Predictions of a model fitted to DFT for real and hypothetical materials (not calculations):

Calculations on Sc3Ta2Pb2B8 (No. 47) with ML-r2SCAN yield an elastic shear modulus of 91 GPa. Calculations on Pd2Si3S (No. 121) with ML-r2SCAN+rVV10 yield an elastic shear modulus of 38 GPa. With ML-r2SCAN+rVV10, we obtain for Cd2IClF2 (No. 129) an elastic shear modulus of 16 GPa. Calculations on La5In2Si (No. 55) with ML-LDA yield an elastic shear modulus of 22 GPa.